Estimates, from a fitted model

# ML-estimated thermal conductivity k [W/(cm K)]; ML-estimated enthalpy of formation [eV/atom]; ML-estimated volume per atom [Å³]; ML-estimated rigidity modulus [gigapascals]
MgCd2Si3As4P2: 0.0407 -0.29 22 33.9
Fe2.7Cl0.3Sn2: 0.065 -0.12 16.5 43.8
H9OsP7Cl2: 0.0204 -0.24 14.3 11.1
P21/c SrZn(SO4)2: 0.0159 -2.11 12.5 31.4
PrSbSe2S: 0.0086 -1.26 26 23.7
In5CoGe3 (P63/mcm, #193): 0.180 -0.10 21 33.0
BiCl3O12: 0.0124 -0.24 14.2 13.6
LuPtCl: 0.077 -1.64 22 30.4
Sm2Cu3Sb6Br6O12: 0.0102 -1.61 19.4 21.3
CsPb2I5: 0.00313 -0.89 43 6.3
Ca3Ti2O7: 0.0246 -3.42 11.9 84
Y0.2Zr0.92Ir0.98Sb0.9: 0.0357 -1.01 20 70
BaGa2SiPd2S8: 0.0110 -1.03 23 20.1
Rb3Sb2AsSe6: 0.0062 -0.71 32 8.7
K3In2I6Cl3: 0.00414 -1.27 38 5.6
KSe3: 0.0098 -0.56 29 9.3